Estimates, from a fitted model

Table. ML-estimated band-gap energy [eV].
Si₀.₀₈C₀.₉₂: 4.48
AlKAsO₄F: 5.88
Zn₀.₄Ni₀.₆I₂O₆: 3.29
SnH₅CF₂.₅Cl₀.₅N₂: 4.18
Fe₂Ba₃SO₉: 2.28
SiSe₁.₅S₀.₅: 2.29
Co₂.₉Pt₀.₁O₄: 1.44
Ca3O7W2: 1.04